Surrogate-model predictions

compound	space group	case	theory	result
zinc blende SiC	-	boron–arsenic complex (B_C–As_Si)	ML-predicted HSE06	binding energy of the complex (energy released on pairing) for (As_Si-B_C)[0] from As_Si[+1] + B_C[-1] 1.24 eV
θ-Al2O3	-	beryllium–carbon complex (Be_i–C_O)	ML-HSE06	binding energy of the complex (energy released on pairing) for p-type limit, E_F = E_v -2.93 eV
monoclinic HfO2	P21/c	Hf on O's site next to Ti on Hf's site	ML-predicted HSE06	binding energy of the complex (energy released on pairing) for (Hf_O-Ti_Hf)[+6] from Hf_O[+6] + Ti_Hf[0] 1.19 eV
GaN	-	manganese–sulfur complex (Mn_i–S_N)	surrogate HSE06	binding energy of the complex (energy released on pairing) for n-type limit, E_F = E_c -0.11 eV